Within ML-r2SCAN+rVV10, non-crystalline HfAlSiO$_x$N$_y$ (Hf:Al:Si = 44:38:18, O:N = 50:50) (remark: a learned potential made the glass) is found to have a Young's modulus of elasticity of 169 GPa. Within ML-r2SCAN, non-crystalline Co$_{0.18}$Ir$_{0.11}$P$_{0.71}$ (remark: a learned potential made the glass; the modulus is about 15% above a fully relaxed glass's) is found to have a Young's modulus of elasticity of 114 GPa. non-crystalline HfSiO$_x$N$_y$ (Hf:Si = 72:28, O:N = 80:20) was studied in ML-r2SCAN+rVV10 (remark: a learned potential made the glass), where its Young's modulus of elasticity equals 138 GPa. Within ML-r2SCAN+rVV10, non-crystalline Zr$_{0.85}$Ti$_{0.15}$O$_2$ (remark: a learned potential made the glass) is found to have a Young's modulus of elasticity of 139 GPa. Within ML-r2SCAN+rVV10, non-crystalline BSiAlO$_x$N$_y$ (B:Si:Al = 40:31:29, O:N = 50:50) (remark: a learned potential made the glass) is found to have a Young's modulus of elasticity of 135 GPa. amorphous Si62Te38 oxynitride with 62% N was studied in ML-r2SCAN+rVV10 (remark: a learned potential made the glass), where its Young's modulus of elasticity equals 105 GPa. Within ML-r2SCAN+rVV10, non-crystalline Si–B–N (46 at.% Si, 41 at.% B and 13 at.% N, 3.048 g/cc) (remark: a learned potential made the glass) is found to have a Young's modulus of elasticity of 255 GPa. Within ML-r2SCAN+rVV10, non-crystalline Hf$_{0.28}$N$_{0.33}$H$_{0.39}$ (2.261 g/cc) (remark: a learned potential made the glass) is found to have a Young's modulus of elasticity of 164 GPa. Within ML-r2SCAN+rVV10, non-crystalline Sn$_{0.87}$Mg$_{0.07}$Ge$_{0.06}$O$_{1.93}$ (remark: a learned potential made the glass) is found to have a Young's modulus of elasticity of 126 GPa. Within ML-r2SCAN+rVV10, amorphous Ga23S77 (remark: a learned potential made the glass) is found to have a Young's modulus of elasticity of 19.3 GPa. Within ML-r2SCAN+rVV10, non-crystalline Si$_{0.76}$Y$_{0.12}$Sr$_{0.12}$O$_{1.82}$ (remark: a learned potential made the glass) is found to have a Young's modulus of elasticity of 68 GPa. amorphous Ta89Cu11 oxide was studied in ML-r2SCAN+rVV10 (remark: a learned potential made the glass), where its Young's modulus of elasticity equals 92 GPa.